{"formula": "As2 Ba2 Sr1", "sg": "No. 164", "case": "Dy(Ba) defect", "xc": "ML-r2SCAN+rVV10 with HSE06 band edges", "remark": "further charges may be stable; 4f levels left out", "transition level above valence band (+1/0) [eV]": 1.15}